Estimates for ideal, clean interfaces

We ran ML-r²SCAN+rVV10 on Pm-3m FeCo(110) on P-421m BaS3(100) (remark: this method failed a lab check: work of separation) and found that its work of interfacial separation is 2.65 J m⁻². When Im-3m Ir3Ge7(110) on Fm-3m Cu(111) is calculated with ML-r²SCAN+rVV10, the work of interfacial separation is 2.55 J m⁻². When Pm-3m ScPt3(100) on P42/nmc ZrO2(001) is calculated with ML-r²SCAN+rVV10 (remark: this method failed a lab check: work of separation), the work of interfacial separation is 1.99 J m⁻². When cubic uranium trioxide (100) with a cubic niobium(110) overlayer is calculated with ML-r²SCAN+rVV10 (remark: this method failed a lab check: work of separation), the work of interfacial separation is 2.91 J m⁻². We ran ML-r²SCAN+rVV10 on Fm-3m Au(111) on P63/mmc Ti2AlN(0001) and found that its work of interfacial separation is 4.78 J m⁻². When trigonal neodymium oxide (0001) with a hexagonal vanadium aluminum carbide (0001) overlayer is calculated with ML-r²SCAN+rVV10 (remark: this method failed a lab check: work of separation), the work of interfacial separation is 1.91 J m⁻². When hexagonal niobium nitride (101̄2) with a rhombohedral LiPb(011̄2) overlayer is calculated with ML-r²SCAN+rVV10, the work of interfacial separation is 2.15 J m⁻². We ran ML-r²SCAN+rVV10 on Fd-3m ScNi2(111) on R-3m RbNdO2(0001) (remark: this method failed a lab check: work of separation) and found that its work of interfacial separation is 0.6 J m⁻². When Fm-3m Co2MnAl(111) on I41/amd ScVO4(101) is calculated with ML-r²SCAN+rVV10 (remark: this method failed a lab check: work of separation), the work of interfacial separation is 1.87 J m⁻². We ran ML-r²SCAN+rVV10 on cubic cadmium selenide (100) with an orthorhombic chromium tetraboride (100) overlayer (remark: this method failed a lab check: work of separation) and found that its work of interfacial separation is 2.24 J m⁻². We ran ML-r²SCAN+rVV10 on I4/mcm BaTe2(100) on I4/mmm Ba4As2O(110) and found that its work of interfacial separation is 0.85 J m⁻². When hexagonal aluminum nitride (101̄0) with a hexagonal Ta₅N₆(0001) overlayer is calculated with ML-r²SCAN+rVV10 (remark: this method failed a lab check: work of separation), the work of interfacial separation is 2.5 J m⁻². When I4/mcm CuAl2(101) on Pm-3m YbPd(110) is calculated with ML-r²SCAN+rVV10, the work of interfacial separation is 2.62 J m⁻². We ran ML-r²SCAN+rVV10 on monoclinic zinc metasilicate (110) with an orthorhombic beryllium silicon nitride (010) overlayer and found that its work of interfacial separation is 1.56 J m⁻². We ran ML-r²SCAN+rVV10 on P63/mmc Zr2InN(0001) on Pnma LaAsTe(001) (remark: this method failed a lab check: work of separation) and found that its work of interfacial separation is 1.85 J m⁻². We ran ML-r²SCAN+rVV10 on P-3m1 MgBe2N2(10-11) on Pbam Bi2Al4O9(010) and found that its work of interfacial separation is 0.55 J m⁻². When Fm-3m NbN(100) on Fm-3m ThP(100) is calculated with ML-r²SCAN+rVV10, the work of interfacial separation is 1.32 J m⁻². When cubic V₃Sb(110) with an orthorhombic trinickel boride (001) overlayer is calculated with ML-r²SCAN+rVV10, the work of interfacial separation is 5.7 J m⁻². We ran ML-r²SCAN+rVV10 on cubic rubidium oxide (110) with a trigonal nickel ditelluride (0001) overlayer (remark: this method failed a lab check: work of separation) and found that its work of interfacial separation is 0.57 J m⁻². When cubic HfPdSn(100) with a tetragonal CoPt(101) overlayer is calculated with ML-r²SCAN+rVV10 (remark: this method failed a lab check: work of separation), the work of interfacial separation is 3.6 J m⁻². When trigonal lanthanum oxysulfide (011̄1) with an orthorhombic antimony selenide (100) overlayer is calculated with ML-r²SCAN+rVV10, the work of interfacial separation is 0.37 J m⁻². When cubic lead telluride (100) with a cubic YPt₂(110) overlayer is calculated with ML-r²SCAN+rVV10 (remark: this method failed a lab check: work of separation), the work of interfacial separation is 1.41 J m⁻². We ran ML-r²SCAN+rVV10 on tetragonal Zr₃Te(110) with a cubic Nb₃Pt(100) overlayer and found that its work of interfacial separation is 4.28 J m⁻². We ran ML-r²SCAN+rVV10 on tetragonal Ta₂Ni(101) with a cubic palladium(100) overlayer and found that its work of interfacial separation is 5.22 J m⁻². When monoclinic tantalum ditelluride (201̄) with an orthorhombic Nb₃B₄(101) overlayer is calculated with ML-r²SCAN+rVV10, the work of interfacial separation is 1.79 J m⁻². When Fm-3m Al(110) on Fm-3m Co2FeAl(111) is calculated with ML-r²SCAN+rVV10, the work of interfacial separation is 4.39 J m⁻². We ran ML-r²SCAN+rVV10 on C2/m TiO(001) on Pm-3m SrMg(110) and found that its work of interfacial separation is 1.75 J m⁻². When Pm-3m Ca3SnO(100) on I4/mmm Ba2PbO4(001) is calculated with ML-r²SCAN+rVV10, the work of interfacial separation is 1.23 J m⁻². When monoclinic Cu₂SiS₃(010) with a cubic NdZn(110) overlayer is calculated with ML-r²SCAN+rVV10 (remark: this method failed a lab check: work of separation), the work of interfacial separation is 1.87 J m⁻². When a Pt₃Sn(111)/bismuth oxychloride (001) stack is calculated with ML-r²SCAN+rVV10 (remark: this method failed a lab check: a work of adhesion's change between two substrates), the work of separation (WoS) is 0.37 J m⁻². When tetragonal yttrium disilicide (001) with a cubic gold(111) overlayer is calculated with ML-r²SCAN+rVV10, the work of interfacial separation is 2.27 J m⁻². We ran ML-r²SCAN+rVV10 on orthorhombic aluminum titanate (010) with a cubic SrTl(110) overlayer (remark: this method failed a lab check: work of separation) and found that its work of interfacial separation is 1.13 J m⁻².